Estimates from a network trained on simulations for known or invented materials

| crystal | space group | method | imaginary part of the dielectric constant due to interband transitions at 3 eV |
|---|---|---|---|
| Al3Zr5Sc | #193 | ML-r2SCAN meta-GGA | 16.2 |